Estimates, from a fitted model

# ML-estimated band gap energy [electronvolts]; ML-estimated atomic volume [Å³]; ML-estimated Debye temperature θ_D [kelvin]; ML-estimated bulk modulus B [GPa]
MgCl1.8Se0.2 = 5.6, 23, 286, 28.4
NaFe0.85W2Al0.15O8 = 2.3, 12.6, 366, 99
Ba4Pd2IrO10 = 0.68, 15.0, 286, 99
Mg2HgS3 = 2.9, 23, 243, 56
Sr1.83La0.17FeSbO6 = 2.3, 12.7, 475, 161
BaSr2Sb0.05Os0.95O5 = 0.74, 15.2, 329, 107
Sc0.95Ti0.05VO4 = 3.4, 11.9, 498, 165
cubic GaTe4Mo4O4 (F-43m, cubic) = 0.42, 18.7, 250, 79